Estimates, from a fitted model

For each compound: ML-estimated melting temperature T_m [kelvins]; ML-estimated bulk modulus [GPa]
Tb3NiCu2: 1100 71
LiGaCoSe3: 1100 39.6
Rb3NdF6: 1300 31.3
CsCdPS3: 970 21.1
RhFeSb: 1400 135
YDy: 1600 40.7
TaTl: 1600 117
Ba2Ni(BO3)2: 1700 85
La2I3: 1200 24.9
SmMn6: 1400 85
N3H5Pd: 480 20.9
Gd5Lu3O12: 2600 140
Al2PdBr8: 460 8.9
Y2Se3: 1900 55
Cs3ErH6: 820 13.7
orthorhombic Sr11Ge10 (space group Immm, No. 71): 1400 44.0
Zr0.95Ta0.05C0.94: 3600 225
Tl2Ga: 470 37.9
Tb3Mg0.45Zn0.05SiS7: 1600 73
TbHg2: 1400 72
Li5ReN4: 1300 64
Ru2Y: 2000 174
F: 78 4.01
Mg2O18Pt4TiTm4: 1800 171
Gd0.5Y1.5O3: 2500 143
SiH4: 100 3.52
SiH2O3: 560 23.3
SrY2: 1200 26.4
Sn6Ni3Cu: 1000 100
Ce26Fe8Sn9: 1100 42.8
K3LaI6: 830 11.2
Zn6O5Cl2: 1400 77